Estimates for ideal, clean interfaces

tetragonal CrO2(110) grown on tetragonal Ta2Se(001) by ML-r²SCAN+rVV10 → interfacial work of separation 0.86 J m⁻²
Pm-3m VIr3(110) on Pm-3m NbRh3(110) by ML-r²SCAN+rVV10 → interfacial work of separation 7.1 J m⁻²
orthorhombic LaLuO3(001) grown on cubic ScNiSb(110) by ML-r²SCAN+rVV10 → interfacial work of separation 2.08 J m⁻²
cubic SmRh(111) grown on cubic LuPd(110) by ML-r²SCAN+rVV10 → interfacial work of separation 2.78 J m⁻²
P63/mmc MnBi(10-10) on R-3m CuGaO2(01-12) by ML-r²SCAN+rVV10 (remark: this method failed a lab check: work of separation) → interfacial work of separation 0.72 J m⁻²
cubic ScAl3(100) grown on tetragonal WB(001) by ML-r²SCAN+rVV10 → interfacial work of separation 3.42 J m⁻²
P-31m CdAs2O6(10-12) on P2/c MgWO4(010) by ML-r²SCAN+rVV10 → interfacial work of separation 0.98 J m⁻²
trigonal Ti2O(0001) grown on orthorhombic CsPbBr3(010) by ML-r²SCAN+rVV10 (remark: this method failed a lab check: work of separation) → interfacial work of separation 2.13 J m⁻²
Cr(110) deposited on CaWO4(001) by ML-r²SCAN+rVV10 (remark: this method failed a lab check: a work of adhesion's change between two substrates) → interfacial work of separation 1.73 J m⁻²
R-3m SrSn2As2(0001) on Cmcm TaB(001) by ML-r²SCAN+rVV10 → interfacial work of separation 1.88 J m⁻²
Imm2 Cu2SnTe3(121) on Fm-3m Ag(111) by ML-r²SCAN+rVV10 → interfacial work of separation 1.1 J m⁻²
cubic Ni3Si(100) grown on orthorhombic MoO3(100) by ML-r²SCAN+rVV10 (remark: this method failed a lab check: work of separation) → interfacial work of separation 1.67 J m⁻²
cubic Co2MnSi(211) grown on cubic Si(100) by ML-r²SCAN+rVV10 (remark: this method failed a lab check: work of separation) → interfacial work of separation 3.59 J m⁻²
tetragonal CuAu(110) grown on cubic Mo3Ge(111) by ML-r²SCAN+rVV10 → interfacial work of separation 3.46 J m⁻²
cubic Au(111) grown on monoclinic Ag2ZnSiO4(010) by ML-r²SCAN+rVV10 (remark: this method failed a lab check: work of separation) → interfacial work of separation 1.29 J m⁻²
I4/mmm SrGa4(112) on Fm-3m PtSn2(110) by ML-r²SCAN+rVV10 → interfacial work of separation 1.28 J m⁻²